{"compound": "Cr2 S6 Ta1", "space_group": "C2/m", "method": "ML-r2SCAN+rVV10", "N(E_F) with SOC [per eV per atom]": 0.33}
{"compound": "Au7 Ga1 Mg1 Zr3", "space_group": "Fmm2", "method": "ML-DFT-r2SCAN", "N(E_F) with SOC [per eV per atom]": 0.42}
{"compound": "B2 Nb1 V3 W4", "space_group": "P21/m", "method": "ML-DFT-r2SCAN", "N(E_F) with SOC [per eV per atom]": 0.50}
{"compound": "Na3Tl6InSe6S2", "space_group": "R-3m", "method": "ML-r2SCAN+rVV10", "N(E_F) with SOC [per eV per atom]": 0.09}
{"compound": "La1 Ni1 Sb2", "space_group": "P4/mmm", "method": "ML-r2SCAN+rVV10", "N(E_F) with SOC [per eV per atom]": 0.62}
{"compound": "Fe2 Mn6 Ni1", "space_group": "Fmmm", "method": "ML-DFT-r2SCAN", "N(E_F) with SOC [per eV per atom]": 0.52}
{"compound": "Fe3PbN", "space_group": "Pm-3m", "method": "ML-DFT-r2SCAN", "N(E_F) with SOC [per eV per atom]": 0.49}
{"compound": "Ni3 Sb4 U3", "space_group": "I-43d", "method": "ML-DFT-r2SCAN", "N(E_F) with SOC [per eV per atom]": 0.8}
{"compound": "ZrOsPdZn", "space_group": "I-4m2", "method": "ML-DFT-r2SCAN", "N(E_F) with SOC [per eV per atom]": 0.28}
{"compound": "Cu3 Ni1 Sc8 Zn2", "space_group": "P6/mmm", "method": "ML-DFT-r2SCAN", "N(E_F) with SOC [per eV per atom]": 0.8}
{"compound": "Au12 In6 La1", "space_group": "R-3m", "method": "ML-DFT-r2SCAN", "N(E_F) with SOC [per eV per atom]": 0.34}
{"compound": "Ge1 Mn2 Ni3", "space_group": "Cmmm", "method": "ML-DFT-r2SCAN", "N(E_F) with SOC [per eV per atom]": 0.46}
{"compound": "Ir1 Sr1", "space_group": "Pnma", "method": "ML-DFT-r2SCAN", "N(E_F) with SOC [per eV per atom]": 0.39}
{"compound": "As5 Si4 Te1", "space_group": "C2/m", "method": "ML-r2SCAN+rVV10", "N(E_F) with SOC [per eV per atom]": 0.15}
{"compound": "RhPt2Zn8", "space_group": "P-43n", "method": "ML-DFT-r2SCAN", "N(E_F) with SOC [per eV per atom]": 0.31}
{"compound": "Mg1 Ni1 Pt1 Zn1", "space_group": "I-4m2", "method": "ML-DFT-r2SCAN", "N(E_F) with SOC [per eV per atom]": 0.26}